This document contains no calculations or measurements, only machine-learned estimates of what each named method would give. Some random noise has been added.

We report the surrogate HSE06 pair stabilization energy (energy saved by combining two neutral defects into a neutral complex) for Br substituting for O in the first coordination shell of the Ru_i defect in bixbyite Sc2O3 as -0.38 eV.
In the surrogate HSE06 description of a single Hf interstitial bound to the dopant-decorated vacancy BiV in silicon (remark: all defects neutral), the interstitial trapping energy is 3.5 eV.
The surrogate r2SCAN prediction for the interface segregation energy (referenced to the dopant inside the semiconductor, negative if the best interface site attracts it) of the S_i defect at the SiGe(110) face beneath a layer of Ir2Si (remark: an idealized interface) is about -2.32 eV.
Our surrogate r2SCAN estimate of the work of separation (relaxed separated slabs minus the joined interface, per unit area, with the impurity on its preferred side) for the Ag(001)/rutile-type MgF2(100) junction incorporating 8.3 atoms/nm² of Al (remark: not checked against measurements) is 0.2 J/m².
As for the Al3Sc(111)/molybdenum disilicide-type WSi2(001) interface after the addition of 0.25 ML of C (remark: not checked against measurements), the interfacial work of separation with surrogate r2SCAN comes out at 2.0 J/m².
This section concerns the interface between Pd(111) and β-silicon nitride-type Si3N4(10-10) containing B impurities at 1.4e15 cm⁻² (remark: not checked against measurements), whose work of separation after relaxation in surrogate r2SCAN is 2.4 J/m2.
For the nearest-neighbour configuration of the Sb_N substitutional defect and a single Li interstitial in cubic BN, the defect-pair binding energy (all species neutral, positive for attraction) expected from surrogate HSE06 is -0.3 eV.
